film of Hf$_2$Si(101) (I4/mcm) on Mg$_2$Ge(110) (Fm$\bar{3}$m)
functional: ML-r2SCAN+rVV10
remark: this method failed a lab check
W$_{sep}$: 2.06 J m-2

orthorhombic Ag1 Nb1 Rb2 S4 (Fddd), Zr$_{Nb}$ defect
functional: an ML model of the study of a defect (r2SCAN+rVV10, against HSE06's band edges, with one trapped carrier's self-interaction removed)
remark: further charges may be stable
ΔH$_f$ of the defect at E$_F$ = E$_{VBM}$ + E$_g$/2 in its most favorable growth limit: 0.67 eV